A fitted model's guesses for possibly hypothetical materials.

At the ML-r2SCAN+rVV10 level, orthorhombic SiBrF₃ (space group Cmc2₁) shows a cohesive energy of 4.54 eV/atom.
According to ML-r2SCAN+rVV10, tetragonal ordered Rb₀.₇₅K₀.₂₅S (space group I4̄m2) has a cohesive energy of 2.97 eV/atom.
At the ML-r2SCAN+rVV10 level, Ag3MoO4F (space group Pnma) shows a cohesive energy of 4.38 eV/atom.
According to ML-DFT-r2SCAN, trigonal Sr₃₅MnO₃₆ (space group P3m1) has a cohesive energy of 5.26 eV/atom.